{"formula": "Mn1 Nb1 Se4", "sg": "C2/m", "xc": "ML-r2SCAN+rVV10", "remark": "probably metallic, and in good metals electrons carry most of the heat", "minimal lattice thermal conductivity (k_min) [W m-1 K-1]": 0.494}
{"formula": "Ta1 Y7", "sg": "Fm-3m", "xc": "ML-r²SCAN", "remark": "probably metallic, and in good metals electrons carry most of the heat", "minimal lattice thermal conductivity (k_min) [W m-1 K-1]": 0.420}
{"formula": "Al1 K6 P3", "sg": "P-1", "xc": "ML-r²SCAN", "minimal lattice thermal conductivity (k_min) [W m-1 K-1]": 0.505}
{"formula": "Al3 Mg2 Pt1", "sg": "P63/mmc", "xc": "ML-r²SCAN", "remark": "probably metallic, and in good metals electrons carry most of the heat", "minimal lattice thermal conductivity (k_min) [W m-1 K-1]": 1.06}
{"formula": "Au6 Mg1 Sr2", "sg": "P-3m1", "xc": "ML-r²SCAN", "remark": "probably metallic, and in good metals electrons carry most of the heat", "minimal lattice thermal conductivity (k_min) [W m-1 K-1]": 0.366}
{"formula": "La11Zn5AgO6", "sg": "Cmcm", "xc": "ML-r²SCAN", "remark": "probably metallic, and in good metals electrons carry most of the heat", "minimal lattice thermal conductivity (k_min) [W m-1 K-1]": 0.593}
{"formula": "P2 Ru4 Si1 Te1", "sg": "Pmm2", "xc": "ML-r²SCAN", "remark": "probably metallic, and in good metals electrons carry most of the heat", "minimal lattice thermal conductivity (k_min) [W m-1 K-1]": 1.07}
{"formula": "Ba2MgTe3O12", "sg": "R-3m", "xc": "ML-r²SCAN", "minimal lattice thermal conductivity (k_min) [W m-1 K-1]": 1.11}
{"formula": "Mg1 Pt1 Zn11", "sg": "C2/m", "xc": "ML-r²SCAN", "remark": "probably metallic, and in good metals electrons carry most of the heat", "minimal lattice thermal conductivity (k_min) [W m-1 K-1]": 0.751}
{"formula": "ordered Cs0.875Rb0.125LiCa2O3", "sg": "Cmcm", "xc": "ML-r²SCAN", "minimal lattice thermal conductivity (k_min) [W m-1 K-1]": 0.95}
{"formula": "Fe2 I4 Sb12", "sg": "P21/c", "xc": "ML-r2SCAN+rVV10", "minimal lattice thermal conductivity (k_min) [W m-1 K-1]": 0.312}
{"formula": "Ga3 Mg2 Mn3 Te12 Zn4", "sg": "I-42m", "xc": "ML-r2SCAN+rVV10", "minimal lattice thermal conductivity (k_min) [W m-1 K-1]": 0.417}
{"formula": "LaPd2", "sg": "P63/mmc", "xc": "ML-r²SCAN", "remark": "probably metallic, and in good metals electrons carry most of the heat", "minimal lattice thermal conductivity (k_min) [W m-1 K-1]": 0.531}
{"formula": "Ba3 Cu4 Ga8 S12", "sg": "P3m1", "xc": "ML-r²SCAN", "minimal lattice thermal conductivity (k_min) [W m-1 K-1]": 0.717}
{"formula": "B1 Y2", "sg": "Cmcm", "xc": "ML-r²SCAN", "remark": "probably metallic, and in good metals electrons carry most of the heat", "minimal lattice thermal conductivity (k_min) [W m-1 K-1]": 0.730}
{"formula": "Ba1 Ge1 Si1", "sg": "Pnma", "xc": "ML-r²SCAN", "minimal lattice thermal conductivity (k_min) [W m-1 K-1]": 0.449}